Rough figures, taken from calculations and perturbed at random.

Within approximate HSE06 hybrid DFT, the Eb for neutral defects (positive means attraction) for the complex formed by O on the N site and Ga on the Al site in wurtzite aluminum nitride comes to 0.70 eV.
If you need the conduction band offset Ec(Bi2O2Se) − Ec(Bi2Te3) for I4/mmm Bi2O2Se(101) on R-3m Bi2Te3(0001), approximate r2SCAN+rVV10 with HSE06 band edges gives 0.76 eV.
System: a Pt3Sn(111)/BaO-ended cubic perovskite-type BaTiO3(001) stack (remark: the interface didn't stay intact); functional: approximate r2SCAN+rVV10 with HSE06 band edges; Schottky barrier to the conduction band: about 1.72 eV.
For the valence band offset Ev(Bi2Se3) − Ev(ZnAl2S4) for a Bi2Se3(0001) [R-3m]/ZnAl2S4(111) [Fd-3m] heterostructure, the approximate r2SCAN+rVV10 with HSE06 band edges value is 0.05 eV.
Method: approximate r2SCAN meta-GGA; property: 3D migration energy barrier Em; structure: Br migration by the interstitial mechanism in BeO (P63mc, wurtzite, charge -1); value: 2.7 eV.
Within the approximate HSE06 hybrid DFT approximation, the Eb for neutral defects (positive means attraction) for the complex formed by Zr on the Sc site and Zr on the Sc site in C-type scandium oxide takes the value about 1.04 eV.
What does approximate HSE06 hybrid DFT give for the interfacial segregation energy relative to bulk Si0.75Ge0.25 of H_i at the Si0.75Ge0.25/Si(001) heterointerface (sheet concentration of 1.69×10¹⁴ atoms/cm²) (remark: the alloy is an ordered stand-in)? -0.1 eV.
Our approximate HSE06+SOC estimate of the conduction band offset Ec(Al0.5Ga0.5As0.5625P0.4375) − Ec(Ge) for the junction between Ge and Al0.5Ga0.5As0.5625P0.4375 grown on Ge(110) (remark: this method failed a lab check: barrier for electrons) is about 0.21 eV.
Based on approximate PBE0, the Eb for Ge_Al′ + N_i′ → (Ge_Al–N_i)′′ (positive means attraction) for Ge on Al's site next to interstitial N in wurtzite AlN (P63mc) is estimated at about 1.3 eV.
The valence band offset Ev(MoSe2) − Ev(CaI2) obtained with approximate r2SCAN+rVV10 with HSE06 band edges for the 2D heterostructure CaI2/MoSe2 (remark: this method failed a lab check: barrier for holes) is 1.21 eV.
Here the conduction band offset Ec(Mo0.5W0.5Se2) − Ec(MoS2) for the 2D heterostructure W0.5Mo0.5Se2/MoS2 is given by approximate r2SCAN+rVV10 with HSE06 band edges as about 0.24 eV.
Evaluating the metastable E_CBM - E(+/0) for the complex formed by F on the O site and F on the O site in sapphire (alumina) with approximate HSE06 hybrid DFT gives 1.97 eV.
This section concerns Cmcm Ta3N5(001) on Pbca ZnAs(001), whose valence band offset Ev(Ta3N5) − Ev(ZnAs) in approximate r2SCAN+rVV10 with HSE06 band edges is about -1.51 eV.
Our approximate r2SCAN meta-GGA estimate of the lowest total energy found for defects 4.5 Å apart minus that of the nearest pair in the 0 charge state for the complex formed by Si on the Ga site and Ca on the Ga site in wurtzite gallium nitride is about 0.27 eV.
Q: What is the approximate r2SCAN+rVV10 with HSE06 band edges conduction band offset Ec(PtTe2) − Ec(ZrNI) for the 2D heterostructure PtTe2/ZrNI? A: about 0.45 eV.
